Task: estimate the ML-r2SCAN result for the (100) surface plane of Hg₂NBr (bromide of Millon's base) (space group Pna2₁).
Answer: γ_surf 0.21 J m-2